Estimates, from a fitted model

compound | ML-estimated E_g [electron volts]
Cs3Bi1.5La0.5Br9, 2.74
Na2In2GeS5.7Se0.3, 3.08
Cl6 H8 N2 Se1, 3.25
Ag1 Nd2 Rb1 Se4, 1.75
Ba2Sm0.96Sc0.04TaO6, 4.39
Sb0.75P0.25TeRu, 0.57
CaReH9, 3.81
Te0.9Sb0.1, 0.50
Cs1 Gd1 Te2 (P63/mmc), 2.30
BaEuSi0.03Ge0.97Se4, 2.07
C1 Cd2 Cl2 N2, 4.08
B1 O3 Se3 Sm3, 2.00
H2 S2 Sr1, 4.33
Ce3Mg0.5Si0.92Ge0.08S7, 2.40
Br3 Cs1, 2.53
CuIn0.84Al0.16Se2 (I-42d), 1.16
Br3 Lu1, 5.25
Au2 K1 Se4 V1, 1.22
K3Li3CrI3Br6, 2.29
Br3 Eu1, 2.45
Fe3 Mn3 Na1 O12, 1.14
Zn0.71Mn0.29Ga2Se4, 2.41
Ce3Ag0.729Cu0.081SnS7, 1.93
O8 Rb1 Ru1 Te2, 1.71